AgNd₅S₈ (space group F4̄3m) by ML-r2SCAN+rVV10 => bulk modulus 65 GPa
Mg₂RhCo₃ (space group P3̄m1) by ML-r2SCAN meta-GGA => bulk modulus 126 GPa
La3Ir2In3 (space group P-62m) by ML-r2SCAN meta-GGA => bulk modulus 74 GPa
PrZnSn (space group P6₃/mmc) by ML-r2SCAN meta-GGA => bulk modulus 67 GPa